Calculated results with some random noise added

Compound	Symmetry	System	Functional	Remark	Result
SnO	P4/nmm	0 state of diffusing Pt interstitials, tetragonal	approximate r2SCAN	-	migration barrier (within the (0 0 1) plane) 0.07 eV
monoclinic HfO2	P21/c	S at an O site	approximate HSE06	-	ε(0/-1) above the valence band maximum 5.61 eV
wurtzite GaN	-	complex of Mg substituting for Ga and the Be_i defect at nearest-neighbour separation	approximate HSE06	-	E_B (neutral) 4.23 eV
4H-SiC	P63mc	N on C's site next to S on C's site	approximate HSE06	-	binding energy (positive if they attract) (between neutral defects) 0.53 eV
cuprite (Cu2O)	-	one Cl atom in place of a host O atom adjacent to the Cl_O substitutional defect	approximate HSE06	-	transition level for -1/-2 relative to the VBM 2.54 eV
bulk 2H-MoS2	-	single S vacancy in the first coordination shell of substitutional Cl on the S site	approximate HSE06	-	neutral-state association energy 0.75 eV
Pt	Fm-3m	Al_Pt-V_Pt pair, fcc	approximate r2SCAN	-	diffusion barrier (in all three dimensions) 1 eV
monoclinic ZrO2	-	Al_Zr-H_i pair	approximate HSE06	-	+1/0 level below the conduction band minimum 4.83 eV
GaP	-	mobile interstitial Al [+1], zinc-blende	approximate HSE06	-	hopping barrier for long-range diffusion (in all three dimensions) 1.32 eV
Hf0.5Zr0.5O2 in hafnia's polar orthorhombic form, with Hf and Zr in alternate (001) planes	-	nearest-neighbour configuration of the F_O substitutional defect and C at a site normally held by O	approximate HSE06	-	distance of the -2/-3 level below the conduction band 0.31 eV
tetragonal SrTiO3	I4/mcm	Nb_Ti substitutional defect paired with the Na_Sr substitutional defect at nearest-neighbour distance	approximate HSE06	sensitive to the host's soft mode; the perfect host can distort, which the reference lacks	pair binding energy (Na_Sr(-1) + Nb_Ti(+1) → Na_Sr–Nb_Ti(0)) -0.37 eV
Sc2O3	-	Zn on interstitial sites with charge +2, bixbyite	approximate r2SCAN	-	migration enthalpy (in all three dimensions) 1.23 eV
InGaZnO4	P2/m	Si on the Ga site next to interstitial F, an ordered alloy	approximate HSE06	Si_Ga–F_i can rearrange into a lower defect; F_i can rearrange into a lower defect	energy gain upon Si_Ga(+1) + F_i(0) → Si_Ga–F_i(+1) -0.34 eV
SnO2	P42/mnm	Be_i in the +2 charge state, rutile	approximate r2SCAN	-	energy barrier for diffusion (excluding formation) (along [0 0 1]) 0.89 eV
zinc-blende CdTe	F-43m	Cd monovacancy next to the As-on-Te substitution	approximate HSE06	As_Te–v_Cd(+2) can rearrange into a lower defect; the host may rearrange around As_Te–v_Cd(-1); As_Te–v_Cd can rearrange into a lower defect	+2/-1 level, VBM-referenced 0.92 eV
alpha-quartz SiO2	P3221	nearest-neighbor pair of Mg at a Si site and substitutional B on the Si sublattice	approximate HSE06	B_Si–Mg_Si(-3) may not be converged	association energy for B_Si(-1) + Mg_Si(-2) → B_Si–Mg_Si(-3) -1.62 eV